Estimates from a network trained on simulations for real and hypothetical materials (not first-principles results)

Compound; Theory; Electron injection barrier [eV]
β-gallia-structured Ga2O3 (010) covered by TiAl (101); ML-r2SCAN+rVV10 with HSE06 band edges; 0.4
Os(0001) on LiCl(110) (rock salt structure); ML-r2SCAN+rVV10 with HSE06 band edges; 4.0
diamond-structured C (111) covered by Mo (110); ML-r2SCAN+rVV10 with HSE06 band edges; 4.1
Rh(001) on Li2O(110) (antifluorite structure); ML-r2SCAN+rVV10 with HSE06 band edges; 3.7
ZnO (11−20) covered by Zn (0001); ML-r2SCAN+rVV10 with HSE06 band edges; 0.0
Cu(111) on In2O3(0001) (corundum structure); ML-r2SCAN+rVV10 with HSE06 band edges; -0.1
SnO2 (100) covered by Ru (0001); ML-r2SCAN+rVV10 with HSE06 band edges; 0.1
InTaO4 (010) covered by Cd (0001); ML-r2SCAN+rVV10 with HSE06 band edges; 1.8
AlN (11−20) covered by Ir (111); ML-r2SCAN+rVV10 with HSE06 band edges; 3.3
MgSiN2 (100) covered by Cu (001); ML-r2SCAN+rVV10 with HSE06 band edges; 3.3
Si2N2O (010) covered by CuZn (110); ML-r2SCAN+rVV10 with HSE06 band edges; 4.2
SnO (001) covered by TiAl (101); ML-r2SCAN+rVV10 with HSE06 band edges; -0.2
Ta3N5 (110) covered by Sb (0001); ML-r2SCAN+rVV10 with HSE06 band edges; 0.6
Li2O (111) covered by Au (001); ML-r2SCAN+rVV10 with HSE06 band edges; 5.2
NaTaO3 (120) covered by Al (001); ML-r2SCAN+rVV10 with HSE06 band edges; -0.2
CaTiO3 (001) covered by CuAu (101); ML-r2SCAN+rVV10 with HSE06 band edges; 0.5
MgWO4 (010) covered by TiN (001); ML-r2SCAN+rVV10 with HSE06 band edges; 0.3
CuZn(110) on SnO(001) (litharge structure); ML-r2SCAN+rVV10 with HSE06 band edges; -0.3
CeO2 (111) covered by Al (111); ML-r2SCAN+rVV10 with HSE06 band edges; 0.7
La2O3 (0001) covered by Au (001); ML-r2SCAN+rVV10 with HSE06 band edges; 3.0
PbWO4 (001) covered by Pb (111); ML-r2SCAN+rVV10 with HSE06 band edges; 1.0
LaInO3 (100) covered by RuAl (110); ML-r2SCAN+rVV10 with HSE06 band edges; 1.3
LaGaO3 (120) covered by Zn (0001); ML-r2SCAN+rVV10 with HSE06 band edges; 2.0
Zr-terminated CaZrO3 (010) covered by Pb (001); ML-r2SCAN+rVV10 with HSE06 band edges; 2.2
B2O3 (01−11) covered by Re (0001); ML-r2SCAN+rVV10 with HSE06 band edges; 3.4
Li2CO3 (001) covered by Sb (0001); ML-r2SCAN+rVV10 with HSE06 band edges; 4.1
Mg(0001) on ZnF2(110) (rutile structure); ML-r2SCAN+rVV10 with HSE06 band edges; 0.6
polar orthorhombic hafnia-structured ZrO2 (110) covered by Cd (0001); ML-r2SCAN+rVV10 with HSE06 band edges; 1.9
CaF2 (111) covered by Zn (0001); ML-r2SCAN+rVV10 with HSE06 band edges; 3.7
LiGaO2 (010) covered by RuAl (110); ML-r2SCAN+rVV10 with HSE06 band edges; 1.4
polar orthorhombic hafnia-structured ZrO2 (210) covered by Cu (111); ML-r2SCAN+rVV10 with HSE06 band edges; 2.1
AlF3 (11−20) covered by Ir (111); ML-r2SCAN+rVV10 with HSE06 band edges; 2.3